orthorhombic TmCuAl₅O₁₀ in Ibam by ML-r²SCAN (remark: 4f moments left out) => log moment slope with log volume 0.03
orthorhombic Y₂Zn₅Ge in Cmcm by ML-r²SCAN => reflectance (650 nm) 54.5 %
monoclinic RaTiSiO₅ in C2/c by ML-r2SCAN with spin–orbit coupling => valence spin splitting coefficient α 0.0000 eV Å
monoclinic K₃Li₃ZnS₄ in Pc by ML-r²SCAN => bulk over shear modulus 1.74
orthorhombic CaCu₂HfO₄ in Pnnm, for T = 300 K by ML-r²SCAN => median speed (heat carriers) 2.62 km/s
monoclinic Cu₂SiSe₃ in P2₁/c by ML-r2SCAN+rVV10 => gap slope with pressure 62 meV/GPa
Ca2ZnGe3 in P63/mmc by ML-r²SCAN => permittivity at 633 nm (ε2) 22.6
cubic Ba₂SbMoO₆ in Fm3̄m by ML-HSE => volume 13.9 Å³/atom
tetragonal B₄Pd₂O in I4/mmm by ML-r²SCAN => elastic constant (C33) 325 GPa
tetragonal LiRhGe₄ in I4/mcm by ML-r2SCAN+rVV10 => interband ε2 (1.5 eV) 31.4
tetragonal RbMgBi in P4/nmm, for T = 300 K by ML-r2SCAN+rVV10 => lattice thermal conductivity in 100 nm grains 1.82 W/(m K)
orthorhombic ScCo₁₉Sb₂Mo₁₂ in Pmmn by ML-r²SCAN => permittivity at 633 nm (ε2) 34.8